Estimated by a model fitted to DFT

[ML-estimated DFT-HSE06] monoclinic HfO₂ (P2₁/c, no. 14), complex formed by phosphorus incorporated on the oxygen sublattice and copper at an interstitial site (P_O–Cuᵢ): binding energy (positive if they attract) (P_O(+4) + Cu_i(+2) → P_O–Cu_i(+6)) = -0.52 eV
[surrogate DFT-HSE06] diamond cubic Si (Fd-3m), interstitial Mn next to interstitial vanadium (V, which isn't a vacancy): binding energy (positive if they attract) (between neutral defects) = 1.29 eV
[ML-DFT-HSE06] 4H-SiC, complex formed by beryllium incorporated on the silicon sublattice and sulfur incorporated on the silicon sublattice (Be_Si–S_Si): binding energy (positive if they attract) (Be_Si(-2) + S_Si(+1) → Be_Si–S_Si(-1)) = 1.26 eV
[surrogate DFT-HSE06] wurtzite GaN (P63mc), I on N's site next to interstitial F: binding energy (positive if they attract) (between neutral defects) = 3.4 eV